interface of Ge with In0.25Al0.0625Ga0.6875As0.75Sb0.25, strained to AlAs0.25Sb0.75 (001) | ML-HSE06 + spin-orbit coupling (remark: this method failed a lab check) | barrier height for holes going from Ge to In0.25Al0.0625Ga0.6875As0.75Sb0.25 0.4 eV
In0.3125Ga0.6875As/In0.8125Ga0.1875As0.75Sb0.25 on AlSb(001) | ML-HSE06 + spin-orbit coupling (remark: this method failed a lab check) | barrier height for holes going from In0.3125Ga0.6875As to In0.8125Ga0.1875As0.75Sb0.25 0.1 eV
interface of Si0.0625Ge0.84375Sn0.09375 with Hg0.0625Mg0.9375S, strained to ZnSe (001) | ML-HSE06 + spin-orbit coupling (remark: this method failed a lab check) | barrier height for holes going from Si0.0625Ge0.84375Sn0.09375 to Hg0.0625Mg0.9375S 2.5 eV
interface of GaAs0.125Sb0.875 with Al0.375Ga0.625As0.625Sb0.375, strained to In0.5Al0.5As (001) | ML-HSE06 + spin-orbit coupling (remark: this method failed a lab check) | barrier height for holes going from GaAs0.125Sb0.875 to Al0.375Ga0.625As0.625Sb0.375 0.6 eV
interface of Si0.875Ge0.125 with Si0.125Ge0.875, strained to Si0.59375Ge0.40625 (001) | ML-HSE06 + spin-orbit coupling (remark: this method failed a lab check) | barrier height for holes going from Si0.875Ge0.125 to Si0.125Ge0.875 -0.6 eV
InAs0.3125P0.6875/In0.25Al0.75As0.5Sb0.5 on Al0.25Ga0.75Sb(110) | ML-HSE06 + spin-orbit coupling (remark: this method failed a lab check) | barrier height for holes going from InAs0.3125P0.6875 to In0.25Al0.75As0.5Sb0.5 -0.3 eV
interface of Si0.40625Ge0.59375 with Si0.4375Ge0.5625, strained to Si0.8125Ge0.1875 (001) | ML-HSE06 + spin-orbit coupling (remark: this method failed a lab check) | barrier height for holes going from Si0.40625Ge0.59375 to Si0.4375Ge0.5625 0.0 eV
interface of GaAs0.5625Sb0.4375 with Zn0.8125Mg0.1875S0.75Te0.25, strained to Zn0.625Cd0.375Se (001) | ML-HSE06 + spin-orbit coupling (remark: this method failed a lab check) | barrier height for holes going from GaAs0.5625Sb0.4375 to Zn0.8125Mg0.1875S0.75Te0.25 1.2 eV
Al0.5Ga0.5As/Al0.75Ga0.25As on InAs(001) | ML-HSE06 + spin-orbit coupling (remark: this method failed a lab check) | barrier height for holes going from Al0.5Ga0.5As to Al0.75Ga0.25As 0.1 eV
interface of Al0.5625Ga0.4375As with In0.25Ga0.75As0.375P0.625, strained to GaAs (001) | ML-HSE06 + spin-orbit coupling (remark: this method failed a lab check) | barrier height for holes going from Al0.5625Ga0.4375As to In0.25Ga0.75As0.375P0.625 -0.1 eV
interface of GaAs0.3125P0.6875 with GaSb0.8125P0.1875, strained to InP (001) | ML-HSE06 + spin-orbit coupling (remark: this method failed a lab check) | barrier height for holes going from GaAs0.3125P0.6875 to GaSb0.8125P0.1875 -0.5 eV
interface of Hg0.625Cd0.375S with In0.1875Al0.3125Ga0.5As0.125Sb0.875, strained to In0.375Ga0.625Sb (001) | ML-HSE06 + spin-orbit coupling (remark: this method failed a lab check) | barrier height for holes going from Hg0.625Cd0.375S to In0.1875Al0.3125Ga0.5As0.125Sb0.875 -0.9 eV
interface of Al0.25Ga0.75As with In0.375Al0.625As0.6875P0.3125, strained to In0.375Ga0.625As (001) | ML-HSE06 + spin-orbit coupling (remark: this method failed a lab check) | barrier height for holes going from Al0.25Ga0.75As to In0.375Al0.625As0.6875P0.3125 0.4 eV
interface of In0.8125Ga0.1875As with GaAs0.3125Sb0.6875, strained to GaSb (001) | ML-HSE06 + spin-orbit coupling (remark: this method failed a lab check) | barrier height for holes going from In0.8125Ga0.1875As to GaAs0.3125Sb0.6875 -0.4 eV
interface of In0.9375Ga0.0625As with In0.75Al0.25As0.5P0.5, strained to GaAs (001) | ML-HSE06 + spin-orbit coupling (remark: this method failed a lab check) | barrier height for holes going from In0.9375Ga0.0625As to In0.75Al0.25As0.5P0.5 0.5 eV
interface of In0.8125Al0.1875As0.5P0.5 with InAs0.875P0.125, strained to InP (001) | ML-HSE06 + spin-orbit coupling (remark: this method failed a lab check) | barrier height for holes going from In0.8125Al0.1875As0.5P0.5 to InAs0.875P0.125 -0.4 eV